ML-r²SCAN gives Y2ScInS6 in R3, No. 146 (at a temperature of 300 K) a lattice heat conductivity of 2.6 W/(m·K).